Predictions of a model fitted to DFT for known or invented materials:

ML-r²SCAN predicts that Mg3Sr2Ge2N6 [C2/c] has a pressure derivative of the band gap of 48 meV/GPa.
ML-r²SCAN+rVV10 predicts that Sr2Se2S5 [P-1, no. 2] has a pressure derivative of the band gap of -33 meV/GPa.
ML-r²SCAN gives CuTlSeS [P1] a pressure derivative of the band gap of 45 meV/GPa.
ML-r²SCAN gives TaMg2N3 [C2/c, no. 15] a pressure derivative of the band gap of -6 meV/GPa.
ML-r²SCAN+U gives FeV4ScK2O14 [Pnma, no. 62] a pressure derivative of the band gap of 10 meV/GPa.
ML-r²SCAN predicts that Lu4Hf3O12 [P-1] has a pressure derivative of the band gap of 9 meV/GPa.
ML-r²SCAN predicts that BaRaMg2V4N14 [P21/c] has a pressure derivative of the band gap of 4 meV/GPa.
ML-r²SCAN gives Rb2ZrBr6O18 [P21, no. 4] a pressure derivative of the band gap of -39 meV/GPa.